Estimated by a model fitted to DFT

ML-estimated HSE06 predicts that the nearest-neighbour configuration of Sc substituting for Al and Na at a site normally held by Al in wurtzite AlN has a binding energy (positive if they attract) (Fermi level at mid-gap) of 0.02 eV. ML-HSE06 predicts that As on Hf's site next to interstitial Na in HfZrO4 (Pc) (an ordered alloy) has a binding energy with the Fermi level at mid-gap of 0.33 eV. ML-estimated HSE06 gives the Mo_Si-O_C complex in 3C-SiC a fixed-charge binding energy for Mo_Si(0) + O_C(+1) → Mo_Si–O_C(+1) of 1.32 eV. ML-HSE06 predicts that Y substituting for Al adjacent to B substituting for Al in α-Al2O3 has a fixed-charge binding energy (q = +2) of 0.56 eV. surrogate HSE06 gives Y on Hf's site next to interstitial O in polar orthorhombic HfO2 a binding energy for all-neutral constituents of 0.74 eV. ML-predicted HSE06 gives a nearest-neighbor pair of oxygen at a silicon site and a fluorine atom occupying an oxygen site in α-quartz SiO2 a binding energy (positive if they attract) (between neutral defects) of 4.8 eV. ML-predicted HSE06 gives Cu on Ga's site next to Na on Ga's site in zinc-blende GaP (F-43m) a binding energy (attraction positive) for Cu_Ga(0) + Na_Ga(-1) → Cu_Ga–Na_Ga(-1) of 0.59 eV. estimated HSE06 predicts that a complex of the Be-on-Zr substitution and Y substituting for Zr at nearest-neighbour separation in monoclinic ZrO2 has a binding energy at E_F = mid-gap of -0.05 eV. estimated HSE06 predicts that the Li_Zn-Co_i pair in crystalline InGaZnO4, with Ga and Zn ordered in rows has a pair binding energy for a Fermi level at the valence band's top of 0.9 eV. surrogate HSE06 gives a complex of Pd in place of one Si atom and a Na_i interstitial in diamond cubic Si (Fd-3m) a binding energy for E_F pinned at mid-gap of 0.29 eV. estimated HSE06 predicts that a complex of an extra N atom between lattice sites and a vacant Ga site at nearest-neighbour separation in wurtzite GaN has an energy gain upon v_Ga(-2) + N_i(+1) → v_Ga–N_i(-1) of 3.82 eV. ML-predicted HSE06 gives the Sb_Ge-Ta_Ge pair in rutile GeO2 a binding energy with pair and constituents neutral of -0.22 eV.